crystal	symmetry	case	theory	result
CsCoF6	C2/m	-	ML-r2SCAN+U	formation enthalpy -2.00 eV atom⁻¹
face-centered cubic Au	-	dilute Sc solute	ML-DFT-r2SCAN	ΔH_sol (elemental solute reference) -2.52 eV
Li14InGa9Ir9	I41/amd	(211) surface	ML-DFT-r2SCAN	E_vac − EF 3.39 eV
cubic SrZrO3 (100) with an orthorhombic Sr2Ta2O7 (010) overlayer	-	-	ML-r2SCAN+rVV10 with HSE06 band edges	Ev(Sr2Ta2O7) - Ev(SrZrO3) -1.38 eV